Machine-learning estimates for materials that may not exist (not first-principles results)

Q: What does ML-r2SCAN+U give for Cu4AsPbClO7 (P21/m) (at T = 300 K)?
A: The phonon thermal conductivity (κ_ph) is 1.31 W m⁻¹ K⁻¹.

Task: estimate the ML-r2SCAN result for Ni4ScHf3 (Cmmm).
Answer: max. atomic moment 0.184 μ_B